Estimates, from a fitted model

compound | ML-estimated Poisson's ratio
SiC0.867Al0.15B0.015 0.18
Ti2AlC0.28N0.72 0.20
Sc0.15Ti2.85Zr2C3N2 0.20
Co3NiB2 (cobalt nickel boride) (C2/m) 0.30
Ag2Se0.1S0.9 0.42
Ta0.5Nb0.5I5 0.24
Mn-Al-Zn compound MnAlZn2 0.26
CaAl2H13N3 0.24
Nd-Sn-Ru compound Nd5Sn6Ru2 0.29
TaC2 (tantalum carbide) 0.22
SrLa2Al2O7 (I4/mmm) 0.25
H3C0.8Ti0.2O3 0.29
P1.9In0.1Se3 0.26
Rb2Sr2Mo3O12 0.29
Ca3Cu10Gd3 0.32
KGa3H12N2 0.26